crystal	space group	method	ionization potential (IP) [eV]
tetragonal Cu4BPS6 (1 1 0) surface	I41md, No. 109	ML-r2SCAN meta-GGA	5.30